Machine-learning estimates for materials that may not exist

According to ML-r2SCAN+rVV10, monoclinic Cu₆Ta₃K₇S₁₄ in P2₁/c, #14 (remark: without LO-TO splitting) has a highest zone-center phonon frequency of 451 cm-1.
At the ML-hybrid DFT (HSE06) level, Hg vacancy in LiHgAsS4 in I-4 (remark: further charges may be stable) shows a transition level above valence band (+1/0) of 0.7 eV.
At the ML-DFT (r2SCAN) level, the monoclinic BiGd₂PrCs₄SeS₇ (101̄) surface in Cm, #8 shows a surface energy of 0.3 J/m2.
At the ML-DFT (r2SCAN) level, glassy Fe–Nb–Cr–Sc (59 at.% Fe, 22 at.% Nb, 10 at.% Cr and 9 at.% Sc) (remark: a learned potential made the glass; the modulus is about 15% above a fully relaxed glass's) shows a Young's modulus of 114 GPa.